Learned estimates of DFT results for known or invented materials (not first-principles results)

formula; method; remark; electron tunneling barrier [eV]
Ta2O5 on InAlAs2; ML-r²SCAN with hybrid band edges; "a learned potential made the glass; this method failed a lab check"; 0.9